Machine-learning estimates for known or invented materials.

compound, space group, functional, plasma frequency ωp [eV]
orthorhombic Y14NiAg3Te4, "C222, #21", ML-r²SCAN, 1.68
orthorhombic EuPdH3, "C222, #21", ML-r²SCAN, 2.10
tetragonal U3Al2Si3, "I4cm, #108", ML-r²SCAN, 1.60
tetragonal Y3Co6Si4Ge2, "I4, #79", ML-r²SCAN, 2.89